Estimated by a model fitted to DFT

Ce(111) on TaN-ended TaN(10−11) (tungsten carbide structure) was studied in surrogate r²SCAN+rVV10 (remark: this method has passed no lab check, and failed one on pairs that react), where its interfacial cleavage energy equals 3.5 J m⁻².
BeO (10-10) on SrS (100) was studied in surrogate r²SCAN+rVV10, where its work of separation (WoS) equals 1.21 J m⁻².